## β-Al1.5In0.5O3/β-Ga2O3 on β-Al0.75Ga1.25O3(010)
an ML model of a dielectric-dependent hybrid+SOC results
remark: this method failed a lab check
valence band offset (β-Al1.5In0.5O3 relative to β-Ga2O3): -0.2 eV

## β-(Al0.125Ga0.875)2O3–β-Al0.75In0.5Ga0.75O3 heterointerface (substrate: β-Al0.5Ga1.5O3(001))
an ML model of a dielectric-dependent hybrid+SOC results
remark: this method failed a lab check
valence band offset (β-Al0.25Ga1.75O3 relative to β-Al0.75In0.5Ga0.75O3): -0.2 eV

## PbZr0.75Ti0.25O3–YScO3 heterointerface (substrate: SrHf0.75Ti0.25O3(001))
an ML model of a dielectric-dependent hybrid+SOC results
remark: this method failed a lab check
valence band offset (PbZr0.75Ti0.25O3 relative to YScO3): 0.8 eV

## LaGaO3–Ca0.5Pb0.5HfO3 heterointerface (substrate: YInO3(001))
an ML model of a dielectric-dependent hybrid+SOC results
remark: this method failed a lab check
valence band offset (LaGaO3 relative to Ca0.5Pb0.5HfO3): -1.0 eV

## Ca0.5Pb0.5Zr0.75Ti0.25O3/Sr0.5Pb0.5ZrO3 on SrSnO3(001)
an ML model of a dielectric-dependent hybrid+SOC results
remark: this method failed a lab check
valence band offset (Ca0.5Pb0.5Zr0.75Ti0.25O3 relative to Sr0.5Pb0.5ZrO3): 0.1 eV

## β-(Al0.75In0.25)2O3–β-(Al0.25Ga0.75)2O3 heterointerface (substrate: β-Al0.25Ga1.75O3(010))
an ML model of a dielectric-dependent hybrid+SOC results
remark: this method failed a lab check
valence band offset (β-Al1.5In0.5O3 relative to β-Al0.5Ga1.5O3): -0.3 eV

## Ba0.5Sr0.5ZrO3/LaGa0.5In0.5O3 on SrZr0.25Sn0.75O3(001)
an ML model of a dielectric-dependent hybrid+SOC results
remark: this method failed a lab check
valence band offset (Ba0.5Sr0.5ZrO3 relative to LaGa0.5In0.5O3): -0.5 eV

## β-Al0.75Ga1.25O3/β-Al1.25In0.5Ga0.25O3 on β-AlGaO3(−201)
an ML model of a dielectric-dependent hybrid+SOC results
remark: this method failed a lab check
valence band offset (β-Al0.75Ga1.25O3 relative to β-Al1.25In0.5Ga0.25O3): -0.3 eV

## KTaO3–SrHf0.25Ti0.75O3 heterointerface (substrate: BaTiO3(001))
an ML model of a dielectric-dependent hybrid+SOC results
remark: this method failed a lab check
valence band offset (KTaO3 relative to SrHf0.25Ti0.75O3): -0.2 eV

## BaSnO3–YInO3 heterointerface (substrate: KTaO3(001))
an ML model of a dielectric-dependent hybrid+SOC results
remark: this method failed a lab check
valence band offset (BaSnO3 relative to YInO3): -0.8 eV

## β-(Al0.75Ga0.25)2O3–β-(Al0.625Ga0.375)2O3 heterointerface (substrate: β-Al0.75Ga1.25O3(010))
an ML model of a dielectric-dependent hybrid+SOC results
remark: this method failed a lab check
valence band offset (β-Al1.5Ga0.5O3 relative to β-Al1.25Ga0.75O3): -0.1 eV

## Y0.5Bi0.5LuO3/AgTaO3 on LaScO3(001)
an ML model of a dielectric-dependent hybrid+SOC results
remark: this method failed a lab check
valence band offset (Y0.5Bi0.5LuO3 relative to AgTaO3): 0.4 eV